- ordered Ga0.2Al0.8Sb (space group No. 44), hydrogen interstitial (H_i): ML-r²SCAN+rVV10, against HSE06's band edges deepest defect energy level (above the VBM or below the CBM, whichever is closer) 0.51 eV
- B2AsP (space group P-4m2), interstitial H: ML-r²SCAN+rVV10, against HSE06's band edges deepest defect energy level (above the VBM or below the CBM, whichever is closer) 0.75 eV
- Al2 Cu2 S3 Te1 (space group No. 5), hydrogen interstitial (H_i): ML-r²SCAN, against HSE06's band edges deepest defect energy level (above the VBM or below the CBM, whichever is closer) 1.08 eV
- Sr2Sc2O5 (space group C2/m), interstitial F: ML-r²SCAN, against HSE06's band edges deepest defect energy level (above the VBM or below the CBM, whichever is closer) 1.37 eV
- yttrium orthovanadate (space group No. 88), substitutional iridium on the vanadium site (Ir_V): ML-r²SCAN, against HSE06's band edges deepest defect energy level (above the VBM or below the CBM, whichever is closer) 1.91 eV
- HfTe2 (space group Pbca), interstitial H: ML-r²SCAN, against HSE06's band edges deepest defect energy level (above the VBM or below the CBM, whichever is closer) 0.150 eV
- Be1 Cd2 Mg1 S4 (space group No. 82), substitutional sodium on the cadmium site (Na_Cd): ML-r²SCAN+rVV10, against HSE06's band edges deepest defect energy level (above the VBM or below the CBM, whichever is closer) 0.69 eV
- As4 Ge1 Mg2 Sn1 (space group No. 82), oxygen interstitial (O_i): ML-r²SCAN+rVV10, against HSE06's band edges deepest defect energy level (above the VBM or below the CBM, whichever is closer) 0.420 eV
- InAlP2 (space group P-4m2), interstitial H: ML-r²SCAN, against HSE06's band edges deepest defect energy level (above the VBM or below the CBM, whichever is closer) 0.96 eV
- ZnTiN2 (space group Pna21), Co on Ti's site: ML-r²SCAN, against HSE06's band edges deepest defect energy level (above the VBM or below the CBM, whichever is closer) 1.41 eV
- alpha-magnesium orthogermanate, substitutional thallium on the magnesium site (Tl_Mg): ML-r²SCAN, against HSE06's band edges deepest defect energy level (above the VBM or below the CBM, whichever is closer) 1.72 eV
- ordered Hf0.875Zr0.125O2 (space group No. 2), substitutional bismuth on the oxygen site (Bi_O): ML-r²SCAN, against HSE06's band edges deepest defect energy level (above the VBM or below the CBM, whichever is closer) 2.46 eV
- O4 S1 Te1 (space group No. 9), substitutional antimony on the oxygen site (Sb_O): ML-r²SCAN, against HSE06's band edges deepest defect energy level (above the VBM or below the CBM, whichever is closer) 1.94 eV
- Ca2 Mg1 O3 (space group No. 164), substitutional fluorine on the oxygen site (F_O): ML-r²SCAN, against HSE06's band edges deepest defect energy level (above the VBM or below the CBM, whichever is closer) 0.69 eV
- cesium metaarsenite (space group No. 15), substitutional germanium on the arsenic site (Ge_As): ML-r²SCAN+rVV10, against HSE06's band edges deepest defect energy level (above the VBM or below the CBM, whichever is closer) 1.93 eV
- ordered Ge0.1875Si0.8125 (space group No. 1), substitutional platinum on the germanium site (Pt_Ge): ML-r²SCAN, against HSE06's band edges deepest defect energy level (above the VBM or below the CBM, whichever is closer) 0.406 eV
- O6 Si2 Zr1 (space group No. 15), nickel interstitial (Ni_i): ML-r²SCAN, against HSE06's band edges deepest defect energy level (above the VBM or below the CBM, whichever is closer) 3.29 eV
- FeGeSi30 (space group P1), interstitial P: ML-r²SCAN, against HSE06's band edges deepest defect energy level (above the VBM or below the CBM, whichever is closer) 0.443 eV
- F2 Hf2 O6 W1 (space group No. 35), copper interstitial (Cu_i): ML-r²SCAN, against HSE06's band edges deepest defect energy level (above the VBM or below the CBM, whichever is closer) 1.81 eV
- Mg3BN3 (space group P63/mmc), interstitial H: ML-r²SCAN, against HSE06's band edges deepest defect energy level (above the VBM or below the CBM, whichever is closer) 0.444 eV
- Ca2 Hg5 S1 Se8 (space group No. 194), substitutional phosphorus on the sulfur site (P_S): ML-r²SCAN+rVV10, against HSE06's band edges deepest defect energy level (above the VBM or below the CBM, whichever is closer) 0.55 eV
- Be2 Cd1 Se3 (space group No. 43), substitutional phosphorus on the selenium site (P_Se): ML-r²SCAN, against HSE06's band edges deepest defect energy level (above the VBM or below the CBM, whichever is closer) 0.91 eV
- Ni2HfO4 (space group C2/m), interstitial Cl: ML-r²SCAN, against HSE06's band edges deepest defect energy level (above the VBM or below the CBM, whichever is closer) 1.48 eV
- Cd4 Cl1 N1 S2 (space group No. 82), substitutional iron on the cadmium site (Fe_Cd): ML-r²SCAN+rVV10, against HSE06's band edges deepest defect energy level (above the VBM or below the CBM, whichever is closer) 0.52 eV
- MgHg2Te3 (space group Cc), interstitial Fe: ML-r²SCAN+rVV10, against HSE06's band edges deepest defect energy level (above the VBM or below the CBM, whichever is closer) 0.250 eV
- B3 magnesium telluride, carbon interstitial (C_i): ML-r²SCAN+rVV10, against HSE06's band edges deepest defect energy level (above the VBM or below the CBM, whichever is closer) 1.27 eV
- Be2 Mg1 S3 (space group No. 9), substitutional oxygen on the sulfur site (O_S): ML-r²SCAN, against HSE06's band edges deepest defect energy level (above the VBM or below the CBM, whichever is closer) 0.56 eV
- Cl3 Cs1 Hg1 (space group No. 145), substitutional sulfur on the chlorine site (S_Cl): ML-r²SCAN+rVV10, against HSE06's band edges deepest defect energy level (above the VBM or below the CBM, whichever is closer) 0.95 eV
- PbLaAlTiO6 (space group R3), V on Ti's site: ML-r²SCAN, against HSE06's band edges deepest defect energy level (above the VBM or below the CBM, whichever is closer) 1.64 eV
- gallium arsenide (space group No. 216), substitutional vanadium on the gallium site: ML-r²SCAN, against HSE06's band edges deepest defect energy level (above the VBM or below the CBM, whichever is closer) 0.310 eV
- B1 Ga7 N8 (space group No. 8), substitutional zinc on the gallium site (Zn_Ga): ML-r²SCAN, against HSE06's band edges deepest defect energy level (above the VBM or below the CBM, whichever is closer) 0.74 eV
- Ca5 Ge3 O11 (space group No. 2), substitutional antimony on the germanium site (Sb_Ge): ML-r²SCAN, against HSE06's band edges deepest defect energy level (above the VBM or below the CBM, whichever is closer) 2.14 eV